All values below are estimates from a machine-learned model of what the named method would give, not calculations or measurements. Some random noise has been added.

Going by surrogate r2SCAN, the relaxed work of separation for Co(0001) on SiO2(0001) (quartz structure) with 13.0 H atoms per square nanometre where the two meet (remark: not checked against measurements) should be about 0.04 J/m².
With the surrogate HSE06 functional, the defect-pair binding energy for Na substituting for Ge directly beside the Se_O substitutional defect in quartz-type GeO2 (remark: all defects neutral) works out to 4.14 eV.
Going by surrogate HSE06, the binding energy (energy released when two neutral defects form a neutral pair) for the first-neighbour pair formed by the Bi_Si substitutional defect and a vacancy on the Ge sublattice in SiGe should be 2.0 eV.
With exchange and correlation described by surrogate HSE06, the interstitial trapping energy for the complex formed when an interstitial W atom joins the vacancy-dopant cluster GaV in Si (remark: all defects neutral) is 2.7 eV.
Property: segregation energy (dopant energy at the best interface site minus that inside the semiconductor); system: W at an interstitial site at the Re/SiGe(001) interface (remark: an idealized interface); surrogate r2SCAN value: -2.6 eV.
According to surrogate HSE06, the pair binding energy (neutral charge states, negative if unbound) for the nearest-neighbour pair of a single Si atom replacing O and a single H interstitial in Al2O3 (R-3c) equals about 4.0 eV.
Applied to F at an interstitial site held at a dopant-vacancy complex of composition SbV in Si (Fd-3m), surrogate HSE06 gives the trap binding energy (last interstitial only, all species neutral, positive if trapped) as about 2.3 eV.
Entry for the 1NN complex of the V_S defect with Fe substituting for W in WS2 (P63/mmc): surrogate HSE06 neutral-pair binding energy = 1.61 eV.
For reference, the surrogate r2SCAN bulk-to-interface transfer energy (dopant energy at the best interface site minus that in the semiconductor) for an interstitial Pt atom at the interface of Sc on Si(001) (remark: an idealized interface) is about -3.61 eV.
Next is O at an interstitial site where amorphous Al2O3 meets Si3Ge(001) (remark: an idealized interface; a learned potential made the glass), where surrogate r2SCAN puts the interface segregation energy at -1.79 eV.
We report the surrogate r2SCAN interfacial dopant segregation energy for substitutional Se at an interface site in the VIr3 (relaxed from COD 1538096)/Ge(001) stack (remark: an idealized interface) as -1.9 eV.
Going by surrogate HSE06, the defect-pair binding energy (all species neutral, positive for attraction) for W on the Sr sublattice next to Sc occupying one Ti site in tetragonal SrTiO3 should be 3.4 eV.
Applied to the Hf interstitial adjacent to an extra B atom between lattice sites in hafnon, HfSiO4, surrogate HSE06 gives the neutral-pair binding energy (positive when the pair is more stable than its separate neutral parts) as 1.6 eV.
The binding energy (cost of moving the two defects far apart, all species neutral) that surrogate HSE06 assigns to the first-neighbour pair formed by the Ta-on-In substitution and an extra Zn atom between lattice sites in In0.5Ga0.5As, with In and Ga in alternate (001) planes (the real alloy is mostly random) is 0.9 eV.
The surrogate HSE06 number for the neutral-pair binding energy of the B_Be substitutional defect paired with a single B atom replacing Be at nearest-neighbour distance in wurtzite BeO is 1.7 eV.
For the Mo(110)-on-La2SiO5(100) (X1 oxyorthosilicate structure) interface carrying 12.4 atoms/nm² of Al (remark: not checked against measurements), the relaxed separation work (lower of the values for leaving the impurity on the film or on the substrate) expected from surrogate r2SCAN is about 0.9 J/m2.
